# A fitted model's guesses for real and hypothetical materials

| Formula | Symmetry | System | Theory | Result |
|---|---|---|---|---|
| ordered Hf1.5Ti0.5Te | P4mm | (110) slab | ML-r2SCAN+rVV10 | surface energy 1.05 J/m2 |
| Mg5Si2Sb | I4/mcm | - | ML-r2SCAN | estimated band gap 0.00 eV |
| HfPt12Pb3 | P4/mmm | (102) slab | ML-r2SCAN | work function 4.65 eV |
| LuNbO4(010) (C2/c)/InGaSb2(100) (P-4m2) [zincblende (110)] heterojunction, fit 2 | - | - | ML-r2SCAN+rVV10 with HSE06 band edges | valence offset (film less substrate) -4.04 eV |